Estimates for ideal, clean interfaces

{"formula": "film of monoclinic MgGeO3(11-1) on rhombohedral CuAlO2(01-12)", "xc": "estimated r²SCAN+rVV10", "work of separation [J/m^2]": 0.9}
{"formula": "film of orthorhombic YSi(010) on rhombohedral B(10-11)", "xc": "estimated r²SCAN+rVV10", "remark": "this method failed a lab check: work of separation", "work of separation [J/m^2]": 3.1}